Values estimated by a neural network for materials that may not exist.

ML-QSGW run on Mg6SiO8 [Fm-3m] finished: estimated band gap = 9.94 eV
ML-HSE06 run on Ba6Hf3S13 [P2] finished: estimated band gap = 1.23 eV
ML-HSE06 run on SmScAg2Se4 [Pc] (remark: 4f levels left out) finished: estimated band gap = 1.97 eV
ML-HSE06 run on Na2MgSnSe4 [P21] finished: estimated band gap = 2.65 eV
ML-HSE06 run on YAc3Te6 [C2] finished: estimated band gap = 1.81 eV
ML-HSE06 run on Na3YLa2Se6 [C2/m] finished: estimated band gap = 2.84 eV
ML-HSE06 run on BaPb3S4 [Pm-3m] finished: estimated band gap = 1.04 eV
ML-HSE06 run on LiSbRhSi [Cmmm] finished: estimated band gap = 0.00 eV
ML-HSE06 run on Ca15Bi32MgO64 [C2/m] finished: estimated band gap = 2.78 eV
ML-HSE06 run on Mo3SeBr7 [P3m1] finished: estimated band gap = 2.52 eV
ML-HSE06 run on C8H14O12Ca2 [P21/c] finished: estimated band gap = 6.53 eV
ML-DD-r²SCANH with spin-orbit coupling run on P2W2O11 [P-1] finished: estimated band gap = 4.83 eV
ML-HSE06 run on YFe(ScO3)2 [R-3] finished: estimated band gap = 3.93 eV
ML-HSE06 run on ZrSc3SbAs6 [Amm2] finished: estimated band gap = 0.00 eV
ML-HSE06 run on Cu3ZrSe3 [R-3] finished: estimated band gap = 0.08 eV
ML-GW (G₀W₀@r²SCAN) run on RbBC4N4 (rubidium tetracyanoborate) [I41/a] finished: estimated band gap = 10.29 eV
ML-G0W0 with spin-orbit coupling run on KGe3Sr3 [Pnma] finished: estimated band gap = 0.60 eV
ML-HSE06 run on Rb2LaNbO6 [F-43m] finished: estimated band gap = 1.95 eV
ML-HSE06 run on CsK2Mn2O4 [Cmcm] finished: estimated band gap = 2.54 eV
ML-HSE06 run on BaAuRuF10 [P3] finished: estimated band gap = 3.03 eV
ML-GW (G₀W₀@r²SCAN) run on BSb [P63mc] finished: estimated band gap = 1.39 eV
ML-HSE06 run on Cs4Sr3U5SeCl2O22 [P63mc] finished: estimated band gap = 3.45 eV
ML-G0W0 with spin-orbit coupling run on PbSn2Se4 [Pnma] finished: estimated band gap = 0.77 eV
ML-HSE06 run on Ca2CdIrO6 [R-3] finished: estimated band gap = 1.94 eV
ML-HSE06 run on CsK9Rb2B6Se10O5 [Fmm2] finished: estimated band gap = 3.62 eV
ML-HSE06 run on Ag3ZrTe4 [P-43m] finished: estimated band gap = 0.00 eV
ML-HSE06 run on Ca2BiTaSe6 [C2/m] finished: estimated band gap = 1.14 eV
an ML model of an optimally tuned hybrid with spin-orbit coupling run on KYH4 [I41/a] finished: estimated band gap = 5.29 eV
ML-HSE06 run on NaCd3Cu3SeS4 [Cm] finished: estimated band gap = 1.20 eV
ML-HSE06 run on Ag7SiF12 [R-3] finished: estimated band gap = 0.05 eV
ML-GW (G₀W₀@HSE06) run on YAu2SnSe4 [I222] finished: estimated band gap = 0.91 eV
ML-HSE06 run on Cs4Sr3Zn4TeO12 [P3m1] finished: estimated band gap = 3.43 eV